# Neural-network predictions

ML-r2SCAN meta-GGA run on amorphous SiO2/HfO2 with an oxide layer of V (remark: a learned potential made the glass; this method failed a lab check; the HfO2 is largely crystalline) finished: shift in threshold voltage = -0.233 V
ML-r2SCAN meta-GGA run on SiO2/HfO2 (amorphous, dipole layer: In oxide, cation dose: 10.9×10¹⁴/cm²) (remark: a learned potential made the glass; this method failed a lab check; the HfO2 is largely crystalline) finished: shift in threshold voltage = -0.168 V